Estimated by a model fitted to DFT

{"compound": "CuAu-I ordered InGaAs2", "space_group": "P-4m2", "system": "As on In's site next to Cu on In's site, an ordered alloy", "method": "estimated HSE06", "binding energy (positive if they attract) (between neutral defects) [eV]": 1.65}
{"compound": "monoclinic HfO2", "system": "complex of Al replacing a Hf atom and P in place of one O atom", "method": "estimated HSE06", "binding energy (positive if they attract) (between neutral defects) [eV]": 3.36}
{"compound": "β-Ga2O3", "system": "P_Ga-Ga_i pair", "method": "ML-HSE06", "fixed-charge binding energy for P_Ga(+2) + Ga_i(+3) → P_Ga–Ga_i(+5) [eV]": -1.51}
{"compound": "theta-Al2O3", "system": "copper interstitial paired with a hydrogen atom at an interstitial site", "method": "estimated HSE06", "energy lowering upon pairing, Cu_i(+1) + H_i(+1) → Cu_i–H_i(+2) [eV]": -0.26}
{"compound": "rhombohedral LaAlO3", "system": "complex of indium replacing an aluminum atom and tantalum on the aluminum site", "method": "surrogate HSE06", "reaction energy gain for In_Al(0) + Ta_Al(0) → In_Al–Ta_Al(0) [eV]": 0.15}
{"compound": "4H-SiC", "system": "Ge_Si-La_C complex", "method": "surrogate HSE06", "fixed-charge binding energy (q = +3) [eV]": 0.31}
{"compound": "wurtzite ZnO", "space_group": "P63mc", "system": "first-neighbour pair formed by Fe on the Zn sublattice and Be occupying one Zn site", "method": "ML-predicted HSE06", "complex binding energy for total charge +1 [eV]": 0.1}
{"compound": "diamond cubic Si", "space_group": "Fd-3m", "system": "single Pd atom replacing Si adjacent to a single Zn atom replacing Si", "method": "ML-HSE06", "Fermi-level-dependent binding energy at the valence band's top [eV]": 1.55}
{"compound": "HfZrO4", "space_group": "Pc", "system": "Te on O's site next to interstitial K, an ordered alloy", "method": "ML-estimated HSE06", "binding energy of the -1 complex [eV]": 0.79}
{"compound": "bulk hexagonal BN", "system": "Al_B-Lu_B complex", "method": "ML-estimated HSE06", "binding energy when E_F lies at mid-gap [eV]": 0.26}
{"compound": "rutile GeO2", "system": "extra Na atom between lattice sites directly beside one H atom in an interstitial position", "method": "surrogate HSE06", "charge-conserving binding energy for H_i(+1) + Na_i(+1) + 2 e⁻ → H_i–Na_i(0) [eV]": 0.08}
{"compound": "diamond-cubic Ge", "space_group": "Fd-3m", "system": "B on Ge's site next to interstitial Cu", "method": "surrogate HSE06", "energy gain upon B_Ge(-1) + Cu_i(+1) → B_Ge–Cu_i(0) [eV]": 0.39}
{"compound": "crystalline InGaZnO4, with Ga and Zn ordered in rows", "system": "Cd on Ga's site next to F on O's site", "method": "estimated HSE06", "stabilization energy of the pair in Cd_Ga(-1) + F_O(+1) → Cd_Ga–F_O(0) [eV]": 0.7}
{"compound": "bulk 2H-MoS2", "system": "nearest-neighbor pair of a Sr atom occupying a Mo site and Sc in place of one Mo atom", "method": "ML-predicted HSE06", "binding energy with the Fermi level at mid-gap [eV]": 0.22}
{"compound": "bixbyite In2O3", "system": "Ba_In-Y_In pair", "method": "ML-estimated HSE06", "binding energy, neutral complex from neutral partners [eV]": 0.11}
{"compound": "rock-salt MgO", "system": "Na on Mg's site next to Y on Mg's site", "method": "surrogate HSE06", "binding energy at E_F = mid-gap [eV]": 0.43}
{"compound": "alpha-quartz SiO2", "system": "nearest-neighbor pair of Na at a Si site and substitutional F on the O sublattice", "method": "estimated HSE06", "binding energy (positive if they attract) (between neutral defects) [eV]": 7.05}
{"compound": "monoclinic ZrO2", "space_group": "P21/c", "system": "Y substituting for Zr paired with a K interstitial", "method": "ML-HSE06", "fixed-charge binding energy (q = +1) [eV]": 0.2}
{"compound": "wurtzite AlN", "system": "Mg_Al-N_i complex", "method": "surrogate HSE06", "charge-neutral pair binding energy [eV]": 2.57}
{"compound": "diamond", "system": "Ag_C-Ni_i complex", "method": "ML-predicted HSE06", "binding energy of the pair in charge state +1 [eV]": 3.17}
{"compound": "2H-WS2", "system": "B substituting for W paired with an interstitial vanadium atom", "method": "ML-estimated HSE06", "binding energy (positive if they attract) (B_W(-2) + vanadium_i(+2) → B_W–vanadium_i(0)) [eV]": 2.87}
{"compound": "zinc-blende InP", "system": "Si on the In sublattice immediately neighbouring Al occupying one In site", "method": "ML-HSE06", "energy released by the reaction Al_In(0) + Si_In(+1) → Al_In–Si_In(+1) [eV]": -0.06}
{"compound": "rutile TiO2", "system": "Cl atom occupying an O site next to interstitial N", "method": "ML-estimated HSE06", "binding energy evaluated at mid-gap [eV]": -0.1}
{"compound": "wurtzite GaN", "system": "Fe on Ga's site next to Y on Ga's site", "method": "ML-HSE06", "E_B (neutral) [eV]": 0.07}
{"compound": "HfSiO4", "space_group": "I41/amd", "system": "Mo_Hf-H_i pair", "method": "ML-HSE06", "charge-conserving binding energy for Mo_Hf(+2) + H_i(+1) → Mo_Hf–H_i(+3) [eV]": -0.74}